These calculated values have been blurred a little, so none is exact

approximate HSE06 predicts that a complex of a zirconium vacancy and interstitial hydrogen in ZrSiO4 (I41/amd) has a E_C − ε(-1/-3) of 4.32 eV.
approximate HSE06 predicts that C on the N sublattice immediately neighbouring S at a site normally held by N in wurtzite GaN has a charge transition level (+1/0) below the conduction band minimum of 2.53 eV.
approximate HSE06 gives substitutional Zn on the Al site next to the Ge_Al substitutional defect in corundum (Al2O3) a transition level below conduction band (+1/0) of 7.96 eV.
approximate HSE06 predicts that La in place of one Hf atom next to a H interstitial in hafnon, HfSiO4 has a 0/-2 transition level relative to the CBM (downward) of 1.97 eV.
approximate HSE06 gives the first-neighbour pair formed by Ti occupying one Zr site and substitutional Y on the Zr site in monoclinic ZrO2 (P21/c) a charge transition level (-1/-2) below the conduction band minimum of 1.1 eV.
approximate HSE06 predicts that H at an interstitial site directly beside an extra H atom between lattice sites in CaF2 (Fm-3m) has a distance of the 0/-2 level below the conduction band of 1.94 eV.
approximate HSE06 predicts that the C_O-Li_i complex in monoclinic Ga2O3 has a E_C − ε(+1/-1) of 1.31 eV.
approximate HSE06 gives Sr substituting for Hf next to Ta at a Hf site in monoclinic HfO2 (remark: the host may rearrange around Sr_Hf–Ta_Hf(+1)) a transition level below conduction band (+1/0) of 5.26 eV.
approximate HSE06 gives a vacancy on the N sublattice immediately neighbouring one H atom in an interstitial position in sinoite (Si2N2O) (remark: v_N–H_i(0) can rearrange into a lower defect; v_N–H_i can rearrange into a lower defect) an energy of the +2/0 transition below the conduction band bottom of 5.08 eV.
approximate HSE06 predicts that Si vacancy in silicon (remark: the host may rearrange around v_Si(-2)) has a CBM-referenced depth of ε(-1/-2) of 0.04 eV.
approximate HSE06 gives the Sc monovacancy next to Zr occupying one Sc site in bixbyite Sc2O3 (remark: the host may rearrange around Zr_Sc–v_Sc(+2); the host may rearrange around Zr_Sc–v_Sc(+1)) a ε(+2/+1) measured down from the conduction band edge of 5.19 eV.